Predictions of a model fitted to DFT (not calculations)

Formula & Functional & Remark & Schottky barrier Φ$_n$ [eV] \\
\hline
NbS$_2$/ML MoS$_2$ contact & ML-r2SCAN+rVV10 with HSE06 band edges & this method failed a lab check & 1.74 \\
monolayer SnO on NbN(100) & ML-r2SCAN+rVV10 with HSE06 band edges & this method failed a lab check & 1.36 \\
AuAl$_2$(111)/ML MoSi$_2$N$_4$ contact & ML-r2SCAN+rVV10 with HSE06 band edges & this method failed a lab check & 0.35 \\
monolayer MoSe2 on Zn(0001) & ML-r2SCAN+rVV10 with HSE06 band edges & this method failed a lab check & 0.57 \\
monolayer SnS on TaC(100) & ML-r2SCAN+rVV10 with HSE06 band edges & this method failed a lab check & 0.54 \\
monolayer SnS2 on Y(0001) & ML-r2SCAN+rVV10 with HSE06 band edges & this method failed a lab check & 0.74 \\
Co(0001)/ML PdS$_2$ contact & ML-r2SCAN+rVV10 with HSE06 band edges & this method failed a lab check & 0.76 \\
Td-WTe$_2$/ML WSSe (S side down) contact & ML-r2SCAN+rVV10 with HSE06 band edges & this method failed a lab check & 0.59 \\
monolayer BiOI on Re(0001) & ML-r2SCAN+rVV10 with HSE06 band edges & this method failed a lab check & -0.63 \\
Sn(100)/ML HfSe$_2$ contact & ML-r2SCAN+rVV10 with HSE06 band edges & this method failed a lab check & 0.23 \\
Bi(0001)/ML SnSe$_2$ contact & ML-r2SCAN+rVV10 with HSE06 band edges & this method failed a lab check & 0.11 \\
ZrSiTe/ML SnSe$_2$ contact & ML-r2SCAN+rVV10 with HSE06 band edges & this method failed a lab check & 0.24 \\
Mg(0001)/ML ZrS$_3$ contact & ML-r2SCAN+rVV10 with HSE06 band edges & this method failed a lab check & 0.01 \\
W(100)/ML SnS contact & ML-r2SCAN+rVV10 with HSE06 band edges & this method failed a lab check & 0.84 \\
Ta(100)/ML HfS$_2$ contact & ML-r2SCAN+rVV10 with HSE06 band edges & this method failed a lab check & 0.52 \\
monolayer BiOBr on Pt(100) & ML-r2SCAN+rVV10 with HSE06 band edges & this method failed a lab check & -0.15 \\